Q: What does ML-r2SCAN+rVV10 shifted to the HSE06 gap give for CuRb6Br2Cl3 [C2/m]?
A: The birefringence at 589 nm is 0.0189.

Q: What does ML-r2SCAN + SOC give for KTaSeS [P-1]?
A: The valence spin splitting is 0.00 meV.

Q: What does ML-r2SCAN+rVV10 give for Al(H2PO2)3 [R-3]?
A: The mean sound speed is 3.12 km/s.

Task: estimate the ML-DFT (r2SCAN) result for Rh2NiSi3 [P4/mmm].
Answer: resistivity times mean free path along best axis 12.8 ×10⁻¹⁶ Ω m²

Task: estimate the ML-DFT (r2SCAN) result for Pt4CuTi [C2/m].
Answer: reflectance (650 nm) 60.7 %

Q: What does ML-r2SCAN + SOC give for Tl2SnSe2O8 [R-3m]?
A: The conduction spin splitting is 0.0 meV.

Task: estimate the ML-r2SCAN+rVV10 result for InTeF5 [Pnma].
Answer: hole density of states mass 6.4 m_e

Task: estimate the ML-r2SCAN+rVV10 and r2SCAN result for AgSb5S8 [F-43m].
Answer: size of hydrostatic d 0.00 pC/N

Task: estimate the ML-DFT-PBEsol result for La9V2Ir6N11O6 [Pmm2].
Answer: Young's modulus 201 GPa

Task: estimate the ML-DFT (r2SCAN) result for CaMgAu4 [P4/mmm].
Answer: least unscreened plasma energy over polarisations 5.84 eV

Task: estimate the ML-r2SCAN+rVV10 result for thorium dioxide (110) with a calcium(001) overlayer (remark: this method failed a lab check).
Answer: contact angle 8 degrees

Task: estimate the ML-DFT (r2SCAN) result for Au3YTb [Cmcm].
Answer: sunlight absorbed by an opaque piece 37.0 %

Q: What does ML-r2SCAN with HSE06's shift give for Zr0.33P0.27Ti0.24Si0.16O2.135 glass (remark: a learned potential made the glass; this method failed a lab check)?
A: The refractive index at 633 nm is 1.896.

Task: estimate the ML-r2SCAN+rVV10 result for Co(SO4)F [P-1].
Answer: net moment 0.000 μB/atom

Q: What does ML-hybrid DFT (HSE06) give for K3CoO5 [P4/ncc]?
A: The predicted least direct gap is 2.51 eV.

Task: estimate the ML-DFT (r2SCAN) result for Tb2Fe17C2 [C2/m].
Answer: permittivity at 633 nm (ε2) 21.8

Q: What does ML-DFT (r2SCAN) give for Pt12Ni5Ta6Y [P6/mmm]?
A: The permittivity at 633 nm (ε2) is 26.4.

Task: estimate the ML-r2SCAN+rVV10 result for IrSb3S6 [P21/m].
Answer: cohesive energy with spin-orbit coupling 3.66 eV/atom

Task: estimate the ML-r2SCAN+rVV10 with HSE06 band edges result for barium trisulfide (100)/6H silicon carbide (0001)B.
Answer: conduction offset (film less substrate) 0.29 eV

Task: estimate the ML-DFT (r2SCAN) result for Ti4As3 [I-43d].
Answer: mean sound speed 3.87 km/s

Task: estimate the ML-DFT (r2SCAN) result for Ni15Ga5Nb3Hf2 [P3m1].
Answer: mean phonon frequency 183 cm-1

Task: estimate the ML-DFT (r2SCAN) result for Ag4SrF12 [Im-3].
Answer: formation energy with spin-orbit coupling -1.77 eV/atom

Q: What does ML-r2SCAN+U give for TiMn2Ca3O9 [R-3m]?
A: The lead of parallel spins over the best other order is -37 meV per magnetic atom.

Task: estimate the ML-r2SCAN+rVV10 with HSE06 band edges result for nitrogen incorporated on the tellurium sublattice (NTe) in GaCoTe2 [I-42d] (remark: further charges may be stable).
Answer: transition level below conduction band (0/-1) 1.19 eV

Task: estimate the ML-r2SCAN+rVV10 result for ClMnGa2Se5 [Cmc21].
Answer: rms Fermi velocity 2.13 ×10⁵ m/s

Task: estimate the ML-r2SCAN+rVV10 with HSE06 band edges result for Li on Zn's site in CdZnTe2 [Cm] (remark: further charges may be stable).
Answer: transition level below conduction band (0/-1) 1.79 eV

Q: What does ML-r2SCAN+rVV10 give for ScYSCl4 [I-4]?
A: The predicted least direct gap slope with log volume is -0.25 eV.

Q: What does ML-DFT (r2SCAN) give for Pu3NbCo4Tc3B13 [Cm]?
A: The spin polarisation at Fermi level is 35 %.

Task: estimate the ML-DFT (r2SCAN) result for Mn2Al5Pt5 [P-6m2].
Answer: resistivity times mean free path along best axis 13.2 ×10⁻¹⁶ Ω m²

Q: What does ML-r2SCAN+rVV10 shifted to the HSE06 gap give for Li2Sr4Cd3As6 [Cmcm]?
A: The birefringence at long wavelengths is 0.109.

Q: What does ML-DFT (r2SCAN) give for Al4MgPtSr2 [Amm2]?
A: The daylight through a 10 nm film is 31.6 %.

Task: estimate the ML-r2SCAN shifted to the HSE06 gap result for IrAsP [P21/c].
Answer: refractive index at long wavelengths 3.88